Estimates, from a fitted model

# ML-estimated in-plane lattice constant [nm]; ML-estimated bulk modulus K [gigapascals]; ML-estimated atomic volume [Å³]; ML-estimated formation enthalpy [eV/atom]
Ru3Mn [Pm-3m]: 0.345, 245, 13.48, -0.03
Ni0.6Cd0.4O [Fm-3m]: 0.406, 166, 10.50, -1.28
Gd2YbBrO4 [P4/mmm]: 0.399, 87, 16.52, -3.53
EuDyBCuO5 [P4mm]: 0.516, 137, 11.58, -2.94
TlNa3 [Fm-3m]: 0.76, 14.7, 30.5, -0.11
DyAl3 [Pm-3m]: 0.431, 79, 19.16, -0.45
Pb2NiFeNb2 [I-42d]: 0.67, 132, 18.47, -0.04
PrNi0.79Sn0.198Bi1.782 [P4/nmm]: 0.622, 73, 25.6, -0.65
Y5Al1.91Sn1.09 [P6_3/mcm]: 0.90, 59, 27.1, -0.59
KI0.29Br0.71 [Fm-3m]: 0.69, 14.4, 38.5, -1.93
TiAg0.96Cu0.04 [P4/nmm]: 0.296, 113, 17.10, -0.04
Nb3.41Pt0.59 [Im-3m]: 0.522, 213, 17.51, -0.24
CdI [F-43m]: 0.64, 19.5, 35.3, -0.52
Cu2Er2Sb [P4_2/mnm]: 0.72, 84, 20.5, -0.65
K3Ta3Ir2O13 [P-62m]: 0.90, 131, 13.94, -2.31
NaCoAg3C6N6 [P312]: 0.77, 22.1, 17.84, 0.24